SCr3O9 (Cc) | ML-DFT (r2SCAN) | vibrational energy at 0 K: 85 meV/atom
K6Er3AlS9 (No. 166) | ML-r2SCAN+rVV10 | vibrational energy at 0 K: 33.2 meV/atom
Mg9ZnTe2S8 (No. 2) | ML-DFT (r2SCAN) | vibrational energy at 0 K: 39.8 meV/atom
CaNiSiO4 (P21/c) | ML-r2SCAN+U | vibrational energy at 0 K: 79 meV/atom
HoFeTeO6 (P-31c) | ML-r2SCAN+U | vibrational energy at 0 K: 70.3 meV/atom
C7H7N3O3 (No. 31) | ML-DFT (r2SCAN) | vibrational energy at 0 K: 200 meV/atom
caesium chromate (No. 62) | ML-DFT (r2SCAN) | vibrational energy at 0 K: 58.3 meV/atom
BaSrPtO3 (No. 132) | ML-DFT (r2SCAN) | vibrational energy at 0 K: 45.3 meV/atom
MnBi2TeO8 (No. 65) | ML-r2SCAN+U | vibrational energy at 0 K: 59.1 meV/atom
Sc2MnFe2Co3O12 (No. 2) | ML-r2SCAN+U | vibrational energy at 0 K: 69.8 meV/atom
Nd6Mg2Al4S3O14 (No. 164) | ML-DFT (r2SCAN) | vibrational energy at 0 K: 65.2 meV/atom
CaCu5 (P6/mmm) | ML-DFT (r2SCAN) | vibrational energy at 0 K: 29.5 meV/atom
YMgAsO (No. 129) | ML-DFT (r2SCAN) | vibrational energy at 0 K: 45.5 meV/atom
SrZnCl4 (No. 36) | ML-DFT (r2SCAN) | vibrational energy at 0 K: 27.8 meV/atom
K2CdGe (No. 63) | ML-DFT (r2SCAN) | vibrational energy at 0 K: 18.1 meV/atom
FrAuH (No. 11) | ML-r2SCAN+rVV10 | vibrational energy at 0 K: 55.1 meV/atom
Li10Ca4Ta2P8BrN (P-1) | ML-DFT (r2SCAN) | vibrational energy at 0 K: 48.3 meV/atom
Y2MnN3 (Cmmm) | ML-DFT (r2SCAN) | vibrational energy at 0 K: 60.9 meV/atom
TlGaTeO6 (No. 163) | ML-DFT (r2SCAN) | vibrational energy at 0 K: 69.8 meV/atom
Cs3YSe3 (No. 198) | ML-r2SCAN+rVV10 | vibrational energy at 0 K: 16.7 meV/atom
Mg5Te4O (No. 156) | ML-r2SCAN+rVV10 | vibrational energy at 0 K: 34.8 meV/atom
Cu3Si2O8 (No. 14) | ML-r2SCAN+U | vibrational energy at 0 K: 84 meV/atom
NaHg2InS4 (No. 121) | ML-r2SCAN+rVV10 | vibrational energy at 0 K: 30.7 meV/atom
KLaCdTe3 (No. 63) | ML-r2SCAN+rVV10 | vibrational energy at 0 K: 17.3 meV/atom